1. RePdSr2O6 [R-3, #148]: ML-r²SCAN+U cell volume per atom 12.9 Å³ per atom
2. NiZn3V4P4O20 [P21, #4]: ML-r²SCAN+U cell volume per atom 11.3 Å³ per atom
3. LiNa3Cs4P4H4 [P21, #4]: ML-r²SCAN+rVV10 cell volume per atom 25.7 Å³ per atom
4. LiGdSiGeN4 [C2]: ML-DFT (r2SCAN) cell volume per atom 11.4 Å³ per atom